Machine-learning estimates for possibly hypothetical materials (not first-principles results)

| compound | space group | system | functional | E_vac − EF [eV] |
|---|---|---|---|---|
| Zr₄Ta₂C₅ | No. 12 | (001) surface | ML-r2SCAN | 3.42 |
| Sm2ReBC | Pnma | (100) surface | ML-r2SCAN | 3.07 |
| Sc₄RuAl | No. 15 | (110) surface | ML-r2SCAN | 3.17 |
| MoTc6Ge | P-6m2 | (11-20) surface | ML-r2SCAN | 4.35 |